## sodium oxide (P4/nmm, no. 129)
ML-rev-vdW-DF2 results
predicted E_gap: 1.8 eV

## Rb2V31Ga10Ni17 (Pmmn, no. 59)
ML-r²SCAN+rVV10 results
predicted E_gap: 0.0 eV